Machine-learning estimates, not calculations

estimated r²SCAN+rVV10 predicts that orthorhombic ZnSiN2 (100) covered by tetragonal TiAl (110) (remark: this method failed a lab check: work of separation) has a work of interfacial separation of 2.43 J/m2.

estimated r²SCAN+rVV10 gives trigonal Ho2O2Se (0001) covered by C40 NbGe2 (0001) (remark: this method failed a lab check: work of separation) a work of interfacial separation of 1.27 J/m2.

estimated r²SCAN+rVV10 gives cubic AuZn (100) covered by cubic Ca (100) a work of interfacial separation of 2.61 J/m2.

estimated r²SCAN+rVV10 gives TiAl(101) on LaInO3(001) (orthorhombic perovskite structure) (remark: this method failed a lab check: a work of adhesion's change between two substrates) a work of separation (WoS) of 3.04 J/m2.

estimated r²SCAN+rVV10 predicts that orthorhombic ScSi (010) covered by bcc W (110) has a work of interfacial separation of 3.49 J/m2.

estimated r²SCAN+rVV10 gives a NiAl (110)/In2O3 (01−12) (corundum type) stack (remark: this method failed a lab check: a work of adhesion's change between two substrates) a work of separation (WoS) of 2.03 J/m2.

estimated r²SCAN+rVV10 gives cubic CoSi2 (111) covered by CrB-type TaB (111) a work of interfacial separation of 3.51 J/m2.

estimated r²SCAN+rVV10 gives C2/m Nb2Se(100) on P42/mnm SnO2(100) (remark: this method failed a lab check: work of separation) a work of interfacial separation of 2.04 J/m2.

estimated r²SCAN+rVV10 gives fcc Ag (100) covered by tetragonal Zr3Te (110) a work of interfacial separation of 2.7 J/m2.

estimated r²SCAN+rVV10 predicts that fcc Al (110) covered by orthorhombic FeB (210) has a work of interfacial separation of 2.45 J/m2.

estimated r²SCAN+rVV10 gives a Ni (001)/orthorhombic perovskite-type LaScO3 (001) stack (remark: this method failed a lab check: a work of adhesion's change between two substrates) a work of separation (WoS) of 1.84 J/m2.

estimated r²SCAN+rVV10 gives cubic LaN (100) covered by δ-Ni2Si (001) (remark: this method failed a lab check: work of separation) a work of interfacial separation of 2.7 J/m2.

estimated r²SCAN+rVV10 gives P6/mmm BaAg5(11-21) on P63/mmc Cr2AlC(0001) a work of interfacial separation of 2.58 J/m2.

estimated r²SCAN+rVV10 gives tetragonal TeO2 (100) covered by hexagonal Zr5Si3 (0001) (remark: this method failed a lab check: work of separation) a work of interfacial separation of 4.14 J/m2.

estimated r²SCAN+rVV10 gives zircon-type HfSiO4 (101) covered by cubic Co2MnGa (110) (remark: this method failed a lab check: work of separation) a work of interfacial separation of 1.29 J/m2.

estimated r²SCAN+rVV10 predicts that Immm Nb3B4(001) on Fm-3m Al(111) has a work of interfacial separation of 3.61 J/m2.

estimated r²SCAN+rVV10 predicts that Cmcm BaPd(010) on R-3m RbNdSe2(10-14) (remark: this method failed a lab check: work of separation) has a work of interfacial separation of 0.75 J/m2.

estimated r²SCAN+rVV10 gives monoclinic InTaO4 (110) covered by orthorhombic ZrSi (001) (remark: this method failed a lab check: work of separation) a work of interfacial separation of 1.94 J/m2.

estimated r²SCAN+rVV10 predicts that ferroelectric orthorhombic ZrO2 (100) covered by B2 VTc (111) (remark: this method failed a lab check: work of separation) has a work of interfacial separation of 2.6 J/m2.

estimated r²SCAN+rVV10 predicts that hcp Os (10-11) covered by hexagonal Zr (0001) has a work of interfacial separation of 5.8 J/m2.

estimated r²SCAN+rVV10 gives cubic BaMoO3 (110) covered by fcc Ag (110) a work of interfacial separation of 1.02 J/m2.

estimated r²SCAN+rVV10 gives rhombohedral KErS2 (10-14) covered by tetragonal NbTe4 (100) (remark: this method failed a lab check: work of separation) a work of interfacial separation of 0.37 J/m2.

estimated r²SCAN+rVV10 predicts that cubic TbNiSb (110) covered by perovskite YScO3 (001) has a work of interfacial separation of 1.55 J/m2.

estimated r²SCAN+rVV10 predicts that monoclinic LaNbO4 (22-1) covered by rhombohedral CdCl2 (0001) has a work of interfacial separation of 0.55 J/m2.

estimated r²SCAN+rVV10 gives Rh(001) on LiF(001) (rock salt structure) (remark: this method failed a lab check: a work of adhesion's change between two substrates) a work of separation (WoS) of 0.48 J/m2.

estimated r²SCAN+rVV10 predicts that CrB-type TaB (010) covered by 1T'-MoTe2 (001) has a work of interfacial separation of 2.23 J/m2.

estimated r²SCAN+rVV10 predicts that cubic BaF2 (110) covered by cubic CsBr (100) has a work of interfacial separation of 0.25 J/m2.

estimated r²SCAN+rVV10 predicts that cubic FeRh (110) covered by L10 NbIr (110) has a work of interfacial separation of 4.72 J/m2.

estimated r²SCAN+rVV10 predicts that cubic C (111) covered by cubic CeO2 (111) has a work of interfacial separation of 2.7 J/m2.

estimated r²SCAN+rVV10 predicts that Im-3m W(110) on Pnnm RuP2(010) (remark: this method failed a lab check: work of separation) has a work of interfacial separation of 4.27 J/m2.

estimated r²SCAN+rVV10 predicts that a Ni (111)/C-ended ζ-Fe2N-type W2C (110) stack (remark: this method has passed no lab check, and failed one on pairs that react) has a work of separation (WoS) of 3.53 J/m2.

estimated r²SCAN+rVV10 predicts that fcc Co (100) covered by hexagonal Mg (0001) has a work of interfacial separation of 2.71 J/m2.